Estimated by a model fitted to DFT

surrogate DFT-HSE06 predicts that the magnesium-titanium pair (Mg_{Ge}–Ti_{Ge}) in quartz-type germanium oxide has a pair binding energy (isolated defects minus complex) for (Mg_{Ge}–Ti_{Ge})[2+] formed from Mg_{Ge}[2+] + Ti_{Ge}[0] of 0.59 eV. surrogate DFT-HSE06 predicts that the arsenic-calcium pair (As_{Hf}–Ca_{Hf}) in monoclinic hafnium dioxide (P2₁/c) has a pair binding energy (isolated defects minus complex) for (As_{Hf}–Ca_{Hf})[+] formed from As_{Hf}[+] + Ca_{Hf}[0] of 0.78 eV. surrogate DFT-HSE06 predicts that the magnesium-lithium pair (Mg_{Ti}–Liᵢ) in anatase (titania) has a pair binding energy (isolated defects minus complex) for (Mg_{Ti}–Liᵢ)[-] formed from Mg_{Ti}[2-] + Liᵢ[+] of 0.35 eV. ML-predicted DFT-HSE06 predicts that a vacancy of O next to interstitial Li in wurtzite ZnO (P63mc) has a pair binding energy (isolated defects minus complex) for neutral pair from neutral constituents of 0.1 eV. estimated DFT-HSE06 predicts that the indium-lithium pair (In_{Ga}–Li_{Ga}) in gallium(III) arsenide has a pair binding energy (isolated defects minus complex) for Fermi level in the middle of the gap of -0.02 eV. surrogate DFT-HSE06 predicts that the manganese-vacancy pair (Mn_{Sc}–V_{Sc}) in cubic scandium(III) oxide (Ia3̄) has a pair binding energy (isolated defects minus complex) for (Mn_{Sc}–V_{Sc})[3+] formed from Mn_{Sc}[2+] + V_{Sc}[+] of 0.06 eV. surrogate DFT-HSE06 gives the fluorine-fluorine pair (F_{C}–F_{C}) in 4H-silicon carbide a pair binding energy (isolated defects minus complex) for Fermi level at the valence band maximum of -2.11 eV. ML-DFT-HSE06 gives the arsenic-nitrogen pair (As_{Hf}–N_{O}) in ordered Hf₀.₅Zr₀.₅O₂ (Pc) (modeled as an ordered alloy) a pair binding energy (isolated defects minus complex) for (As_{Hf}–N_{O})[2-] formed from As_{Hf}[-] + N_{O}[-] of 0.17 eV. ML-predicted DFT-HSE06 predicts that Al on Zr's site next to interstitial Li in monoclinic ZrO2 (P21/c) has a pair binding energy (isolated defects minus complex) for Fermi level at the host's own trapped hole's level of 0.38 eV. surrogate DFT-HSE06 predicts that Mg on Zn's site next to O on In's site in InGaZnO4 (P2/m) (an ordered alloy) has a pair binding energy (isolated defects minus complex) for (Mg_{Zn}–O_{In})[2+] formed from Mg_{Zn}[0] + O_{In}[2+] of 0.18 eV. surrogate DFT-HSE06 gives the selenium-zirconium pair (Se_{P}–Zr_{Ga}) in gallium(III) phosphide a pair binding energy (isolated defects minus complex) for (Se_{P}–Zr_{Ga})[0] formed from Se_{P}[+] + Zr_{Ga}[-] of 0.83 eV. ML-estimated DFT-HSE06 predicts that Li on La's site next to Ti on La's site in hexagonal La2O3 (P-3m1) has a pair binding energy (isolated defects minus complex) for Fermi level at the conduction band minimum of 0.08 eV. ML-DFT-HSE06 predicts that Li on In's site next to interstitial O in zinc-blende InP (F-43m) has a pair binding energy (isolated defects minus complex) for (Li_{In}–Oᵢ)[-] formed from Li_{In}[-] + Oᵢ[0] of 0.64 eV. ML-predicted DFT-HSE06 predicts that the iron-rhenium pair (Fe_{Ga}–Re_{Ga}) in gallium(III) nitride has a pair binding energy (isolated defects minus complex) for neutral pair from neutral constituents of 0.61 eV. estimated DFT-HSE06 predicts that the gallium-chlorine pair (Ga_{Si}–Clᵢ) in silicon has a pair binding energy (isolated defects minus complex) for neutral pair from neutral constituents of 1.84 eV. ML-DFT-HSE06 gives the calcium-indium pair (Ca_{Zr}–In_{Zr}) in zircon (ZrSiO₄) a pair binding energy (isolated defects minus complex) for (Ca_{Zr}–In_{Zr})[2-] formed from Ca_{Zr}[-] + In_{Zr}[-] of -0.07 eV. surrogate DFT-HSE06 gives the iron-lanthanum pair (Fe_{Ga}–La_{Ga}) in beta-gallia a pair binding energy (isolated defects minus complex) for (Fe_{Ga}–La_{Ga})[+] formed from Fe_{Ga}[+] + La_{Ga}[0] of 0.31 eV. ML-predicted DFT-HSE06 gives Mg on Y's site next to P on Y's site in cubic Y2O3 (Ia-3) a pair binding energy (isolated defects minus complex) for neutral pair from neutral constituents of 2.8 eV. ML-estimated DFT-HSE06 gives B on N's site next to interstitial Li in h-BN (P63/mmc) a pair binding energy (isolated defects minus complex) for Fermi level in the middle of the gap of 1.24 eV. estimated DFT-HSE06 gives a hydrogen interstitial defect neighboring a vanadium interstitial defect in zinc-blende Si₀.₅Ge₀.₅ (modeled as an ordered alloy) a pair binding energy (isolated defects minus complex) for (Hᵢ–vanadiumᵢ)[0] formed from Hᵢ[-] + vanadiumᵢ[+] of 1.26 eV. estimated DFT-HSE06 predicts that the arsenic-lithium pair (As_{O}–Li_{Sn}) in romarchite (stannous oxide) has a pair binding energy (isolated defects minus complex) for (As_{O}–Li_{Sn})[+] formed from As_{O}[-] + Li_{Sn}[-] + 3 h⁺ of 1.13 eV. ML-estimated DFT-HSE06 gives the calcium-iron pair (Ca_{Al}–Feᵢ) in aluminum nitride a pair binding energy (isolated defects minus complex) for (Ca_{Al}–Feᵢ)[0] formed from Ca_{Al}[-] + Feᵢ[+] of 0.91 eV. estimated DFT-HSE06 gives Sc on B's site next to interstitial H in cubic BAs (F-43m) a pair binding energy (isolated defects minus complex) for (Sc_{B}–Hᵢ)[+] formed from Sc_{B}[0] + Hᵢ[+] of 0.72 eV. ML-predicted DFT-HSE06 gives Y on Si's site next to interstitial Li in β-Si3N4 (P63/m) a pair binding energy (isolated defects minus complex) for neutral pair from neutral constituents of 5.33 eV. surrogate DFT-HSE06 predicts that the vacancy-nickel pair (V_{O}–Niᵢ) in rhombohedral lanthanum aluminum oxide has a pair binding energy (isolated defects minus complex) for (V_{O}–Niᵢ)[6+] formed from V_{O}[2+] + Niᵢ[4+] of -0.87 eV. surrogate DFT-HSE06 predicts that the arsenic-manganese pair (As_{C}–Mnᵢ) in diamond (carbon) has a pair binding energy (isolated defects minus complex) for (As_{C}–Mnᵢ)[0] formed from As_{C}[+] + Mnᵢ[-] of 2.38 eV. ML-estimated DFT-HSE06 predicts that interstitial Co next to interstitial F in zinc-blende ZnSe (F-43m) has a pair binding energy (isolated defects minus complex) for neutral pair from neutral constituents of 2.77 eV. ML-predicted DFT-HSE06 predicts that the hafnium-lithium pair (Hf_{Al}–Li_{Al}) in alpha-aluminium oxide (R3̄c) has a pair binding energy (isolated defects minus complex) for (Hf_{Al}–Li_{Al})[0] formed from Hf_{Al}[+] + Li_{Al}[-] of 0.96 eV.